Estimates for ideal, clean interfaces

Task: estimate the ML-predicted r²SCAN+rVV10 result for a CdO(100)/BaMg2Bi2(10-11) junction.
Answer: work of separation (WoS) 0.92 J m-2

Task: estimate the ML-predicted r²SCAN+rVV10 result for a tetragonal BaTiO3(210)/CaMg2Sb2(0001) junction.
Answer: work of separation (WoS) 1.27 J m-2

Task: estimate the ML-predicted r²SCAN+rVV10 result for a NaBr(110)/Bi2O2Te(103) junction.
Answer: work of separation (WoS) 0.4 J m-2

Task: estimate the ML-predicted r²SCAN+rVV10 result for a LaGaO3(100)/SiC(110) (F-43m) junction.
Answer: work of separation (WoS) 3.6 J m-2

Q: What does ML-predicted r²SCAN+rVV10 give for a Sr(10-11)/Zr2Ni(101) junction?
A: The work of separation (WoS) is 1.57 J m-2.

Q: What does ML-predicted r²SCAN+rVV10 give for a Li2Te(110)/ZnWO4(010) junction?
A: The work of separation (WoS) is 0.54 J m-2.

Task: estimate the ML-predicted r²SCAN+rVV10 result for the Ce(111)/MoB(112) interface (remark: this method has passed no lab check, and failed one on pairs that react).
Answer: interfacial cleavage energy 3.38 J m-2

Task: estimate the ML-predicted r²SCAN+rVV10 result for a Co2FeAl(110)/AgScO2(0001) junction (remark: this method failed a lab check: work of separation).
Answer: work of separation (WoS) 1.98 J m-2

Task: estimate the ML-predicted r²SCAN+rVV10 result for a NiSb(10-11)/ScS(100) junction.
Answer: work of separation (WoS) 1.85 J m-2

Task: estimate the ML-predicted r²SCAN+rVV10 result for Im-3m Na(100) on I4/mmm Ca4Sb2O(001) (remark: this method failed a lab check: work of separation).
Answer: work of separation (WoS) 0.39 J m-2

Q: What does ML-predicted r²SCAN+rVV10 give for C2/m Ni3Sn4(001) on F-43m NiMnSb(110)?
A: The work of separation (WoS) is 2.17 J m-2.

Task: estimate the ML-predicted r²SCAN+rVV10 result for a LaCu2(10-10)/CoSi2(110) junction.
Answer: work of separation (WoS) 3.14 J m-2

Q: What does ML-predicted r²SCAN+rVV10 give for Mo(110) on Bi2O3(−101) (bismite structure) (remark: this method failed a lab check: a work of adhesion's change between two substrates)?
A: The interfacial cleavage energy is 2.06 J m-2.

Q: What does ML-predicted r²SCAN+rVV10 give for a MoB2(01-12)/Pt(110) junction?
A: The work of separation (WoS) is 4.34 J m-2.

Q: What does ML-predicted r²SCAN+rVV10 give for Fm-3m ScSe(100) on Fm-3m ScB12(100)?
A: The work of separation (WoS) is 2.28 J m-2.

Task: estimate the ML-predicted r²SCAN+rVV10 result for a NbSi2(10-11)/TaGe2(10-11) junction.
Answer: work of separation (WoS) 4.35 J m-2

Task: estimate the ML-predicted r²SCAN+rVV10 result for the Rh(111)/NaCl(110) interface (remark: this method failed a lab check: a work of adhesion's change between two substrates).
Answer: interfacial cleavage energy 0.61 J m-2

Task: estimate the ML-predicted r²SCAN+rVV10 result for a NiSb(10-11)/PtGe2(101) junction.
Answer: work of separation (WoS) 2.29 J m-2

Q: What does ML-predicted r²SCAN+rVV10 give for a Hf(0001)/Ca4As2O(001) junction (remark: this method failed a lab check: work of separation)?
A: The work of separation (WoS) is 1.39 J m-2.

Task: estimate the ML-predicted r²SCAN+rVV10 result for a TaN(10-10) (P-62m)/Cs(110) junction.
Answer: work of separation (WoS) 1.13 J m-2

Task: estimate the ML-predicted r²SCAN+rVV10 result for a V3Ge(111)/hexagonal MoS2(0001) junction (remark: this method failed a lab check: work of separation).
Answer: work of separation (WoS) 1.53 J m-2

Task: estimate the ML-predicted r²SCAN+rVV10 result for a Mg(10-11)/MgAl2O4(110) junction (remark: this method failed a lab check: work of separation).
Answer: work of separation (WoS) 1.27 J m-2

Task: estimate the ML-predicted r²SCAN+rVV10 result for a HfRu(100)/Sc2O3(100) junction (remark: this method failed a lab check: work of separation).
Answer: work of separation (WoS) 1.88 J m-2

Q: What does ML-predicted r²SCAN+rVV10 give for a RuSe2(100)/SrTiO3(100) junction?
A: The work of separation (WoS) is 0.59 J m-2.

Task: estimate the ML-predicted r²SCAN+rVV10 result for a hexagonal GaN(10-10)/PbSb2O6(11-20) junction.
Answer: work of separation (WoS) 2.1 J m-2

Q: What does ML-predicted r²SCAN+rVV10 give for P63/mmc Co(0001) on Pm-3m HoRh(111)?
A: The work of separation (WoS) is 3.53 J m-2.

Task: estimate the ML-predicted r²SCAN+rVV10 result for a NiSi(001)/Ru4Si3(010) junction.
Answer: work of separation (WoS) 3.38 J m-2

Task: estimate the ML-predicted r²SCAN+rVV10 result for a Ni2Si(101)/TiSi2(010) (Cmcm) junction.
Answer: work of separation (WoS) 3.93 J m-2

Q: What does ML-predicted r²SCAN+rVV10 give for a BaMoO3(100)/Mg2Sn(110) junction (remark: this method failed a lab check: work of separation)?
A: The work of separation (WoS) is 1.34 J m-2.

Task: estimate the ML-predicted r²SCAN+rVV10 result for a TaGe2(0001)/CeO2(111) junction (remark: this method failed a lab check: work of separation).
Answer: work of separation (WoS) 1.86 J m-2

Task: estimate the ML-predicted r²SCAN+rVV10 result for an YIr2(110)/BaZrO3(110) junction (remark: this method failed a lab check: work of separation).
Answer: work of separation (WoS) 1.76 J m-2

Task: estimate the ML-predicted r²SCAN+rVV10 result for a FeF2(101)/BeO2H2(011) junction.
Answer: work of separation (WoS) 0.92 J m-2